Values estimated by a neural network for real and hypothetical materials (not first-principles results):

formula	symmetry	case	functional	remark	result
Pnma GeS(100) on Pm-3m BaSnO3(100)	-	-	ML-r2SCAN+rVV10	this method failed a lab check	ideal work of separation 0.96 J m⁻²
BaYCuSe3	Cmcm	Se vacancy, in the growth that favours it most	ML-r2SCAN+rVV10 with HSE06 band edges	further charges may be stable	ΔH_f (E_F = E_VBM + E_g/2) 2.59 eV
tetragonal NiRhPt6	P4/mmm	-	ML-r2SCAN, quasi-harmonic to first order	-	r²SCAN orientation-averaged coefficient of linear thermal expansion at 300 K 9.8 10⁻⁶/K
CaZr0.75Hf0.25O3/NaSbO3 on Ba0.5Sr0.5TiO3(001)	-	-	an ML model of a dielectric-dependent hybrid + SOC	this method failed a lab check	conduction band discontinuity ΔE_c (positive if higher in NaSbO3) -3.61 eV
monoclinic Ga2SiN3(010) slab	Cm	from the bulk band edges	ML-DFT-r2SCAN	-	ionization potential (IP) 5.55 eV
Zr5Te4 on top of GaSb(001)	-	-	ML-DFT-r2SCAN	-	specific interfacial energy 0.34 J m⁻²
Si24.7Al14.5O40.1N20.7 glass	-	-	ML-r2SCAN+rVV10	a learned potential made the glass	density 2.82 g/cc
monoclinic Na4Be5Zn3Te6Se4	P2_1	-	ML-DFT-r2SCAN	-	average lattice thermal conductivity κ_L at 300 K without isotope scattering (Boltzmann transport equation, r2SCAN) 1.40 W/mK
orthorhombic Sr2GaSi3	Pmm2	-	ML-DFT-r2SCAN	-	bulk modulus B 59 GPa
monoclinic HgBe2Se3	Cc	-	ML-r2SCAN+rVV10	without LO-TO splitting	highest-frequency Γ mode without LO–TO splitting 528 cm-1
monoclinic BaMo3O6(PO4)2	P2_1/m	-	ML-r2SCAN+U and HSE06	-	total (electronic + ionic) dielectric constant 10.3
monoclinic SiSe5	C2/m	-	ML-r2SCAN+rVV10	-	shear elastic modulus 12.1 GPa
PbSnO3/YScxLu1−xO3 (x = 0.5) heterostructure, strained to BaZr0.25Ti0.75O3 (001)	-	-	an ML model of a dielectric-dependent hybrid + SOC	this method failed a lab check	conduction band discontinuity ΔE_c (positive if higher in YSc0.5Lu0.5O3) 3.32 eV
4H-SiC with an amorphous Si0.7Dy0.3O1.85 overlayer	-	-	ML-r2SCAN with hybrid band edges	a learned potential made the glass; this method failed a lab check; 4f levels left out	conduction-edge offset (barrier for electrons) 2.10 eV
LaSb	P4/nmm	(001) surface	ML-DFT-PBEsol	-	E_surf 0.47 J m⁻²
ZrSi on top of CdS(10-10)	-	-	ML-DFT-r2SCAN	-	specific interfacial energy -0.15 J m⁻²
hexagonal Zn18TaW17S36(11-20) slab	P-6m2	-	ML-DFT-r2SCAN	-	E_surf 1.07 J m⁻²
GaN with an amorphous Al0.9Sc0.1O0.91N0.39 overlayer	-	-	ML-r2SCAN with hybrid band edges	a learned potential made the glass; this method failed a lab check	conduction-edge offset (barrier for electrons) 1.93 eV
elpasolite Cs2NaErCl6	-	erbium-site zirconium, under the most favorable growth conditions for the defect	ML-r2SCAN+rVV10 with HSE06 band edges	further charges may be stable	ΔH_f (E_F = E_VBM + E_g/2) -0.61 eV
Si30.3Sr7.1O52.6N10 glass	-	-	ML-DFT-r2SCAN	a learned potential made the glass	estimated E_g (with band tails) 3.64 eV
tetragonal Ca2NiPtN	P4/mmm	-	ML-DFT-r2SCAN	-	bulk modulus B 96 GPa
Ga2AsP with an amorphous AlO1.29N0.14 overlayer	-	-	ML-r2SCAN with hybrid band edges	a learned potential made the glass; this method failed a lab check	conduction-edge offset (barrier for electrons) 1.72 eV
W-Zr-Ti-O glass (cation ratio W:Zr:Ti = 54:34:12)	-	-	ML-r2SCAN+rVV10	a learned potential made the glass	Young's modulus 57 GPa
tetragonal CsLuBeTe3(100) slab	I-42m	-	ML-r2SCAN+rVV10	-	E_surf 0.39 J m⁻²